Estimates, from a fitted model

# ML-estimated E_g [electron volts]; ML-estimated ΔH_f [eV per atom]; ML-estimated Debye temperature [K]; ML-estimated bulk modulus K [GPa]; ML-estimated Young's modulus [GPa]
Na2Al2GeSe6 | 2.75 -0.98 195 22.3 29.4
Ba4V2(S2O7)3 | 2.72 -2.26 314 43.8 55
Cu2GeSe2.75S0.25 | 0.99 -0.30 254 65 66
SnH5CI2.05Br0.95N2 | 1.81 -0.33 148 10.2 13.8
Ag0.9Li0.1GaS2 | 2.66 -0.68 255 63 55
Ba2CoSnSe4 | 1.11 -1.34 202 38.7 52
Ga0.52In0.48P0.76Sb0.24 | 1.42 -0.35 316 71 93
LiAl(SiTe3)2 | 1.50 -0.47 178 24.5 30.6
CaSn0.62Al0.38O3 | 4.79 -2.89 598 170 235
Li0.99Na0.01ZnAs | 1.46 -0.61 391 57 107
NiHf2(ON)2 | 1.90 -2.16 374 192 224
Nd3CuLaO7 | 1.94 -3.23 381 129 167
RbCrCdS3 | 1.73 -1.03 228 40.5 51
Mn0.69Zn0.31SiN2 | 3.71 -1.02 699 191 242
orthorhombic CaSrCdAs2 (space group Cmc21) | 1.30 -1.06 267 48.1 74
Na2FeSnSe3.94Te0.06 | 1.27 -0.77 184 27.6 28.5
CdYInS4 | 2.44 -1.34 245 71 58
Rb6Ba3Sn4Se12S2 | 2.24 -1.30 156 19.1 28.1
Hg0.19Zn0.81Se | 1.57 -0.72 235 61 67
Na9LaSe6 | 2.68 -1.38 249 30.1 39.6
KS6Sb | 2.23 -0.48 193 15.7 21.8
K0.9Cs0.1DyZnSe3 | 2.50 -1.59 195 29.5 44.5
TaAgSe2S7 (space group Cmcm) | 1.52 -0.39 199 22.1 32.9
Ta2PdS4Se2 | 0.76 -0.88 219 51 64